Rough figures, taken from calculations and perturbed at random

When Mg on Zr's site next to interstitial H in monoclinic ZrO2 (P21/c) is calculated with approximate DFT-HSE06 (remark: the host may rearrange around Mg_Zr–H_i(+1)), the (+/-) charge transition level below the CBM is 4.11 eV. We ran approximate DFT-HSE06 on aluminum incorporated on the hafnium sublattice neighboring titanium incorporated on the hafnium sublattice in hafnium oxide (Pca21, No. 29) (remark: the host may rearrange around Al_Hf–Ti_Hf(+1)) and found that its binding energy of the complex for Al(Hf)× + Ti(Hf)• → (Al(Hf)–Ti(Hf))• (positive means attraction) is 0.56 eV. We ran approximate DFT-HSE06 on C on S's site next to Re on Mo's site in 2H-MoS2 (P63/mmc) (remark: the donor level of Re_Mo is probably too deep) and found that its binding energy of the complex for C(S)′ + Re(Mo)• → (C(S)–Re(Mo))× (positive means attraction) is 0.61 eV. When diffusion of interstitial gold in zinc-blende boron arsenide (F-43m, No. 216) (singly negative) is calculated with approximate DFT-r2SCAN, the barrier to migration along the (1 1 -1) plane is 1.47 eV. We ran approximate DFT-HSE06 on S on Ge's site next to a vacancy of Ge in diamond-cubic Ge (Fd-3m) and found that its binding energy of the complex for Fermi level at the valence band maximum (positive means attraction) is 1.84 eV. When carbon incorporated on the boron sublattice neighboring silicon incorporated on the boron sublattice in c-boron nitride is calculated with approximate DFT-HSE06, the binding energy of the complex for C(B)′ + Si(B)• → (C(B)–Si(B))× (positive means attraction) is 2.12 eV. We ran approximate DFT-HSE06 on strontium incorporated on the lanthanum sublattice neighboring yttrium incorporated on the lanthanum sublattice in hexagonal lanthanum oxide (P-3m1, No. 164) and found that its (0/-) charge transition level above the VBM is 0.81 eV. When gold at a substitutional site neighboring boron at a substitutional site in c-silicon is calculated with approximate DFT-HSE06, the binding energy of the complex for Au(Si)• + B(Si)′ → (Au(Si)–B(Si))× (positive means attraction) is 0.52 eV. We ran approximate DFT-r2SCAN on diffusion of interstitial silicon in zinc-blende cadmium telluride (F-43m, No. 216) (doubly positive) and found that its migration barrier for 3D diffusion is 0.51 eV. We ran approximate DFT-HSE06 on phosphorus incorporated on the nitrogen sublattice neighboring interstitial nitrogen in wurtzite gallium nitride and found that its (+/0) charge transition level below the CBM is 1.43 eV. We ran approximate DFT-HSE06 on germanium incorporated on the aluminum sublattice neighboring nitrogen incorporated on the oxygen sublattice in corundum (alumina) and found that its binding energy of the complex for Ge(Al)• + N(O)× → (Ge(Al)–N(O))• (positive means attraction) is 0.36 eV. When B on Si's site next to P on Si's site in HfSiO4 (I41/amd) is calculated with approximate DFT-HSE06, the (2+/+) charge transition level above the VBM is 0.23 eV. We ran approximate DFT-r2SCAN on diffusion of interstitial fluorine in rutile titanium dioxide (P42/mnm, No. 136) (singly positive) (remark: At the highest saddle the closed shell isn't the lowest electronic state) and found that its energy barrier for migration along [1 -1 0] is 2.31 eV. We ran approximate DFT-HSE06 on diffusion of interstitial phosphorus in orthorhombic disilicon dinitride oxide (Cmc21, No. 36) (singly positive) and found that its energy barrier for migration along [0 0 1] is 0.98 eV. When magnesium incorporated on the gallium sublattice neighboring silicon incorporated on the gallium sublattice in beta-gallium oxide is calculated with approximate DFT-HSE06, the (+/0) charge transition level above the VBM is 0.7 eV. When lanthanum incorporated on the hafnium sublattice neighboring strontium incorporated on the hafnium sublattice in ordered Hf0.5Zr0.5O2 (Pc, No. 7) (alloy with ordered site occupancy) is calculated with approximate DFT-HSE06 (remark: the host may rearrange around La_Hf–Sr_Hf(+2); the host may rearrange around La_Hf(+1); the host may rearrange around Sr_Hf(+1)), the binding energy of the complex for La(Hf)• + Sr(Hf)• → (La(Hf)–Sr(Hf))•• (positive means attraction) is 0.02 eV. We ran approximate DFT-HSE06 on diffusion of interstitial chromium in bixbyite indium oxide (Ia-3, No. 206) (triply positive, unpaired electrons: 3) (remark: r2SCAN's barrier changed by -0.30 eV from the smaller supercell to the larger, so it may not be converged in the cell's size) and found that its migration barrier for 3D diffusion is 1.42 eV. When tellurium incorporated on the arsenic sublattice neighboring tellurium incorporated on the arsenic sublattice in zinc-blende aluminum arsenide is calculated with approximate DFT-HSE06 (remark: the host may rearrange around Te_As–Te_As(0)), the binding energy of the complex for Te(As)• + Te(As)• + 2 e⁻ → (Te(As)–Te(As))× (positive means attraction) is 0.06 eV. When magnesium incorporated on the silicon sublattice neighboring silicon on the carbon site in 4H-silicon carbide is calculated with approximate DFT-HSE06, the binding energy of the complex for Fermi level at the conduction band minimum (positive means attraction) is -0.53 eV. When C on S's site next to Mo on W's site in 2H-WS2 (P63/mmc) is calculated with approximate DFT-HSE06, the (0/-) charge transition level below the CBM is 0.54 eV. We ran approximate DFT-HSE06 on As on C's site next to interstitial H in C (Fd-3m) (remark: As_C–H_i(+2) is lower with its parts further apart) and found that its binding energy of the complex for As(C)• + H(i)• → (As(C)–H(i))•• (positive means attraction) is -1.09 eV. When an oxygen-site vacancy neighboring a hydrogen interstitial in zircon-type ZrSiO4 is calculated with approximate DFT-HSE06, the (-/2-) charge transition level above the VBM is 5.98 eV. When diffusion of interstitial sulfur in bixbyite yttrium oxide (Ia-3, No. 206) (doubly negative) is calculated with approximate DFT-r2SCAN (remark: In r2SCAN a form with the displaced host atom further from the guest, or the host further rearranged, lies up to 1.1 eV below the lowest compact form), the migration barrier for 3D diffusion is 1.4 eV. We ran approximate DFT-r2SCAN on diffusion of magnesium-site tin via magnesium vacancies in rock-salt magnesium oxide (Fm-3m, No. 225) (net charge 0) and found that its migration barrier for 3D diffusion is 3.07 eV. When As on Si's site next to C on O's site in α-quartz SiO2 (P3221) is calculated with approximate DFT-HSE06 (remark: As_Si–C_O(+4) may not be converged; As_Si–C_O can rearrange into a lower defect; the host may rearrange around As_Si–C_O(+2); the host may rearrange around As_Si–C_O(+4)), the (4+/2+) charge transition level above the VBM is 0.23 eV. When aluminum incorporated on the germanium sublattice neighboring nitrogen incorporated on the oxygen sublattice in rutile germanium dioxide (P42/mnm, No. 136) is calculated with approximate DFT-HSE06 (remark: Al_Ge–N_O(+4) may not be converged; Al_Ge–N_O(+3) has rearranged away from the named sites), the (4+/3+) charge transition level above the VBM is 0.43 eV. When potassium incorporated on the tin sublattice neighboring a tin-site vacancy in α-tin monoxide (P4/nmm, No. 129) is calculated with approximate DFT-HSE06, the binding energy of the complex for K(Sn)′ + V(Sn)′′ → (K(Sn)–V(Sn))′′′ (positive means attraction) is 0.08 eV. When selenium incorporated on the phosphorus sublattice neighboring tin incorporated on the indium sublattice in zinc-blende indium phosphide (F-43m, No. 216) is calculated with approximate DFT-HSE06, the binding energy of the complex for Se(P)• + Sn(In)• + 2 e⁻ → (Se(P)–Sn(In))× (positive means attraction) is 0.14 eV. When Sn on In's site next to interstitial F in InGaZnO4 (P2/m) (an ordered alloy) is calculated with approximate DFT-HSE06 (remark: Sn_In–F_i(+1) is lower with its parts further apart; the host may rearrange around Sn_In–F_i(+1); Sn_In–F_i can rearrange into a lower defect; F_i can rearrange into a lower defect), the binding energy of the complex for Sn(In)• + F(i)× → (Sn(In)–F(i))• (positive means attraction) is -0.45 eV. We ran approximate DFT-r2SCAN on diffusion of titanium-site zirconium via titanium vacancies in rock-salt titanium nitride (Fm-3m, No. 225) and found that its migration barrier for 3D diffusion is 4.55 eV. We ran approximate DFT-r2SCAN on Fe migration by the interstitial mechanism in Si3N4 (P63/m) (β-phase, charge +1, unpaired electrons: 3) and found that its energy barrier for migration along [0 0 1] is 0.57 eV. We ran approximate DFT-HSE06 on copper incorporated on the gallium sublattice in zinc-blende gallium arsenide and found that its (0/-) charge transition level above the VBM is -0.25 eV.